# Approximate values from a learned model for materials that may not exist

[ML-r²SCAN] YPdGa5 in P4/mmm, #123: ε″ (interband, 5 eV) = 6.89
[ML-r²SCAN] CrSiIr in Pnnm, #58: ε″ (interband, 5 eV) = 10.4
[ML-r²SCAN] Ni5Bi in R32: ε″ (interband, 5 eV) = 8.24
[ML-r²SCAN] Cu2Pt5In4 in C2/m, #12: ε″ (interband, 5 eV) = 7.23
[ML-r²SCAN] Pu3Si4Sn9Ru2 in P63/mmc: ε″ (interband, 5 eV) = 10.5
[ML-r²SCAN] CuInZn2 in Fm-3m, #225: ε″ (interband, 5 eV) = 2.44
[ML-r²SCAN] Y8PtO3S4 in R-3m, #166: ε″ (interband, 5 eV) = 4.20
[ML-r²SCAN] CaLaHg3Pt4 in C2, #5: ε″ (interband, 5 eV) = 6.61